Estimated by a model fitted to DFT

When β-W(111) on trigonal Li2CeN2(0001) is calculated with surrogate r2SCAN+rVV10 (remark: this method failed a lab check: work of separation), the work of separation is 2.79 J/m².

We ran surrogate r2SCAN+rVV10 on hexagonal magnesium(0001) on PbFCl-type lanthanum fluorosulfide (001) (remark: this method failed a lab check: work of separation) and found that its work of separation is 0.61 J/m².

When Pm-3m ScRh3(100) on Fm-3m NdSe(100) is calculated with surrogate r2SCAN+rVV10, the work of separation is 2.94 J/m².

When F-43m BP(100) on P43212 ZnP2(001) is calculated with surrogate r2SCAN+rVV10, the work of separation is 1.56 J/m².